Machine-learning estimates, not calculations

Crystal; Symmetry; Case; Method; Remark; Result
HfSiO4; I41/amd; Al on Hf's site next to In on Hf's site; ML-HSE06 hybrid DFT; shallow levels aren't counted; double acceptor level (-1/-2) above Ev 1.23 eV
alpha-gallium nitride; -; nitrogen divacancy (VN–VN); estimated HSE06 hybrid DFT; shallow levels aren't counted; double donor level (+2/+1) above Ev 2.4 eV
rhombohedral LAO; -; pair made of a silicon-for-lanthanum substitution and a titanium-for-aluminum substitution (SiLa–TiAl); estimated HSE06 hybrid DFT; -; pairing energy ((Si_La–Ti_Al) (q = +2) formed from Si_La (q = +1) + Ti_Al (q = +1), positive means attraction) 0.27 eV
wurtzite AlN; P63mc; Zr on Al's site next to interstitial Cl; surrogate HSE06 hybrid DFT; -; pairing energy ((Zr_Al–Cl_i) (q = -1) formed from Zr_Al (q = 0) + Cl_i (q = -1), positive means attraction) 1.06 eV
theta-Al2O3; C2/m; Li on Al's site next to P on Al's site; ML-estimated HSE06 hybrid DFT; -; pairing energy ((Li_Al–P_Al) (q = +2) formed from Li_Al (q = 0) + P_Al (q = +2), positive means attraction) 0.52 eV
monoclinic zirconium dioxide; -; interstitial cobalt diffusion, +2 charge state; ML-estimated HSE06 hybrid DFT; -; migration barrier 3.15 eV
molybdenite (molybdenum disulphide); P6_3/mmc; pair made of a carbon-for-molybdenum substitution and a chlorine-for-sulfur substitution (CMo–ClS); estimated HSE06 hybrid DFT; shallow levels aren't counted; acceptor level (0/-1) above Ev 0.61 eV
HfZrO4; Pc; Mg on Zr's site next to Mn on Zr's site, an ordered alloy; surrogate HSE06 hybrid DFT; -; pairing energy (Fermi level at the host's own trapped hole's level, positive means attraction) 0.16 eV
zinc-blende gallium arsenide; -; pair made of an interstitial lithium atom and an interstitial vanadium atom; ML-predicted HSE06 hybrid DFT; -; pairing energy ((Li_i–vanadium_i) (q = 0) formed from Li_i (q = +1) + vanadium_i (q = 0) + e⁻, positive means attraction) 0.36 eV
diamond cubic silicon; Fd-3m; pair made of an interstitial iron atom and an interstitial manganese atom (Fe_i–Mn_i); ML-HSE06 hybrid DFT; shallow levels aren't counted; double donor level (+2/+1) above Ev 0.34 eV
cubic gallium antimonide; -; pair made of a phosphorus-for-antimony substitution and a tin-for-gallium substitution (PSb–SnGa); surrogate HSE06 hybrid DFT; -; pairing energy ((P_Sb–Sn_Ga) (q = +1) formed from P_Sb (q = 0) + Sn_Ga (q = +1), positive means attraction) 0.02 eV
tungstenite (tungsten disulfide); P6_3/mmc; pair made of an interstitial carbon atom and an interstitial fluorine atom (C_i–F_i); ML-HSE06 hybrid DFT; shallow levels aren't counted; acceptor level (0/-1) above Ev 1.24 eV
baddeleyite-type hafnia; -; pair made of an interstitial cobalt atom and an interstitial lithium atom (Co_i–Li_i); ML-predicted HSE06 hybrid DFT; -; pairing energy ((Co_i–Li_i) (q = 0) formed from Co_i (q = -1) + Li_i (q = +1), positive means attraction) 0.56 eV
zinc-blende indium phosphide; -; pair made of a tellurium-for-phosphorus substitution and a vacant phosphorus site (TeP–VP); estimated HSE06 hybrid DFT; shallow levels aren't counted; transition level (+2/0) above Ev 0.81 eV
4H-silicon carbide; -; pair made of a silver-for-carbon substitution and an interstitial manganese atom (Ag_C–Mn_i); ML-HSE06 hybrid DFT; shallow levels aren't counted; donor level (+1/0) below Ec 2.05 eV
β-gallium(III) oxide; -; pair made of a scandium-for-gallium substitution and a tellurium-for-oxygen substitution (ScGa–TeO); estimated HSE06 hybrid DFT; shallow levels aren't counted; transition level (+4/+2) above Ev 0.91 eV